Estimates for ideal, clean interfaces

Pmmn Cu3Sn(001) on P-6m2 TaN(10-11) | surrogate r²SCAN+rVV10 | ideal work of separation: 3.05 J/m^2
ZnAl₂S₄(110) covered by Cu₂SiS₃(010) | surrogate r²SCAN+rVV10 | ideal work of separation: 0.66 J/m^2
Ag(111) covered by Nb₃Au(110) | surrogate r²SCAN+rVV10 | ideal work of separation: 3.04 J/m^2
Al(001) on top of CaWO₄(112) (scheelite structure) | surrogate r²SCAN+rVV10 (remark: this method failed a lab check: a work of adhesion's change between two substrates) | ideal work of separation: 0.62 J/m^2
CrB(021) covered by CoPt(001) | surrogate r²SCAN+rVV10 | ideal work of separation: 6.23 J/m^2
CaF₂(111) covered by Nb₃Te(111) | surrogate r²SCAN+rVV10 (remark: this method failed a lab check: work of separation) | ideal work of separation: 0.94 J/m^2
Fd-3m ScNi2(110) on R3m GeTe(11-20) | surrogate r²SCAN+rVV10 (remark: this method failed a lab check: work of separation) | ideal work of separation: 2.76 J/m^2
Ho₂O₂Se(0001) covered by AlAsO₄(0001) | surrogate r²SCAN+rVV10 | ideal work of separation: 1.51 J/m^2
Ti₂Se(110) covered by V₃Sn(111) | surrogate r²SCAN+rVV10 | ideal work of separation: 3.95 J/m^2
Pbcn W2C(010) on Cmcm DyCl3(010) | surrogate r²SCAN+rVV10 (remark: this method failed a lab check: work of separation) | ideal work of separation: 0.99 J/m^2
Tm(0001) covered by In(101) | surrogate r²SCAN+rVV10 | ideal work of separation: 2.4 J/m^2
KF(100) covered by Ir₂Si(001) | surrogate r²SCAN+rVV10 (remark: this method failed a lab check: work of separation) | ideal work of separation: 0.44 J/m^2
Pnma PtGe(001) on Pm-3m YMg(110) | surrogate r²SCAN+rVV10 | ideal work of separation: 2.8 J/m^2
Pn-3m Ag2O(110) on Pnma Ca3AsN(100) | surrogate r²SCAN+rVV10 | ideal work of separation: 2.41 J/m^2
PbBr₂(001) covered by SnO₂(100) | surrogate r²SCAN+rVV10 | ideal work of separation: 0.43 J/m^2
Xe(111) covered by Ni₃Ge(111) | surrogate r²SCAN+rVV10 (remark: this method failed a lab check: work of separation) | ideal work of separation: 0.3 J/m^2
K(110) on top of B-terminated NbB₂(0001) (aluminium diboride structure) | surrogate r²SCAN+rVV10 (remark: this method has passed no lab check, and failed one on pairs that react) | ideal work of separation: 1.54 J/m^2
LaNbO₄(110) covered by Ta₅B₆(010) | surrogate r²SCAN+rVV10 (remark: this method failed a lab check: work of separation) | ideal work of separation: 1.25 J/m^2
Ar(100) covered by Ag(111) | surrogate r²SCAN+rVV10 (remark: this method failed a lab check: work of separation) | ideal work of separation: 0.15 J/m^2
AgAuF₄(100) covered by MoN(10-10) | surrogate r²SCAN+rVV10 (remark: this method failed a lab check: work of separation) | ideal work of separation: 3.32 J/m^2
ScB₂(11-20) covered by LiPd(0001) | surrogate r²SCAN+rVV10 | ideal work of separation: 3.46 J/m^2
PtP₂(110) covered by CoAl(110) | surrogate r²SCAN+rVV10 (remark: this method failed a lab check: work of separation) | ideal work of separation: 3.17 J/m^2
I4/mmm Y2BiO2(103) on Fm-3m LaN(100) | surrogate r²SCAN+rVV10 (remark: this method failed a lab check: work of separation) | ideal work of separation: 0.95 J/m^2
CuPd(110) on top of Ta₂Si(101) (CuAl2 structure) | surrogate r²SCAN+rVV10 (remark: this method has passed no lab check, and failed one on pairs that react) | ideal work of separation: 4.31 J/m^2